# Output of a DFT surrogate (not calculations)

When Sr2InGaS5 in Cmc2_1 is calculated with ML-DFT (r2SCAN), the static dielectric constant ε_0 is 14.6.

We ran ML-r²SCANh on HfGe2O6 in C2 and found that its static dielectric constant ε_0 is 6.18.

We ran ML-r²SCAN and r²SCAN+rVV10 on PtF4 in I4/mmm and found that its static dielectric constant ε_0 is 5.33.

We ran ML-hybrid DFT (HSE06) on ThC2O6 in C2/c and found that its static dielectric constant ε_0 is 9.6.

When ordered Mg0.25Cd0.75CuO2 in P1 is calculated with ML-DFT (r2SCAN), the static dielectric constant ε_0 is 13.2.

When Rb3Pt2O4 in Cmcm is calculated with ML-DFT (r2SCAN), the static dielectric constant ε_0 is 11.3.

We ran ML-r²SCAN and r²SCAN+rVV10 on Zr2CrS3O16 in P2_1 and found that its static dielectric constant ε_0 is 9.3.

We ran ML-r²SCAN+U and HSE06 on GdFeCrO4 in Imma and found that its static dielectric constant ε_0 is 14.5.